Calculated results with some random noise added

| Formula | Space group | System | Functional | (−/0) level's depth below the conduction band minimum [eV] |
|---|---|---|---|---|
| monoclinic HfO2 | P21/c | Nb on Hf's site next to Si on Hf's site | approximate hybrid DFT (HSE06) | 1.54 |